# Values estimated by a neural network for materials that may not exist (not first-principles results)

Within ML-HSE06 + SOC, the junction between InP₀.₆₂₅As₀.₃₇₅ and Al₀.₆₈₇₅Ga₀.₃₁₂₅As₀.₂₅Sb₀.₇₅, coherently strained to (001)-oriented GaSb (remark: this method failed a lab check) is found to have a hole barrier from the first layer into the second of -0.37 eV.
The (011) surface of Lu4Zr3O12 (P1) was studied in ML-DFT-r2SCAN, where its ionization potential equals 6.16 eV.
Within ML-r²SCAN+rVV10 with HSE06 band edges, Rh(001) on ZnO(11−20) (wurtzite structure) is found to have an electron barrier of 0.36 eV.
Hg₃AgS₄ (Pm-3m, No. 221) was studied in ML-DFT-r2SCAN, where its bulk modulus equals 79 GPa.